| formula | symmetry | case | theory | formation energy E<sub>f</sub> [eV] |
|---|---|---|---|---|
| TiBeLa<sub>3</sub>S<sub>7</sub> | #173 | neutral vacant Be site, in the beryllium-rich limit | ML-DFT-r2SCAN | 1.83 |
| Gd<sub>6</sub>TeO<sub>12</sub> | #47 | neutral vacant Te site, in the tellurium-rich limit | ML-DFT-r2SCAN | 10.58 |
| C<sub>20</sub>H<sub>30</sub>Cl<sub>2</sub>MnN<sub>8</sub>O<sub>4</sub> | #2 | neutral vacant O site, in the oxygen-rich limit | ML-r2SCAN+rVV10 | 2.80 |
| Cu<sub>4</sub>NiBa | #187 | neutral vacant Ni site, in the nickel-rich limit | ML-DFT-r2SCAN | 0.55 |
| ZnCdLi<sub>2</sub>GeO<sub>5</sub> | #4 | neutral vacant Ge site, in the germanium-rich limit | ML-DFT-r2SCAN | 9.29 |
| La2Cd2AtI | P-1 | neutral At vacancy, At-rich | ML-r2SCAN+rVV10 | 2.84 |
| Ta6Mo5Pt | Immm | neutral Mo vacancy, Mo-rich | ML-DFT-r2SCAN | 3.21 |
| MnCo<sub>2</sub>NiTe<sub>6</sub> | #146 | neutral vacant Te site, in the tellurium-rich limit | ML-DFT-r2SCAN | 1.65 |